- TaLaO4 in C2/m, #12: ML-r2SCAN+U (remark: without LO-TO splitting) highest zone-center phonon 874 cm⁻¹
- Sc2SrTe4 in Cmcm, #63: ML-DFT (r2SCAN) electron effective mass 0.58 electron masses
- amorphous As31Ti3S66: ML-r2SCAN+rVV10 (remark: a learned potential made the glass) Young's modulus 14.0 GPa
- BiLa2K3S6 in C2/m, #12: ML-r2SCAN+rVV10 (remark: without LO-TO splitting) highest zone-center phonon 261 cm⁻¹